Machine-learning estimates, not calculations

| Formula | Theory | Interface separation energy [J/m2] |
|---|---|---|
| Fm-3m VN(100) on Fm-3m ThGe(100) | ML-predicted r2SCAN+rVV10 | 1.61 |
| copper germanium telluride (101) on a hafnium disilicide (010) substrate | ML-predicted r2SCAN+rVV10 | 2.2 |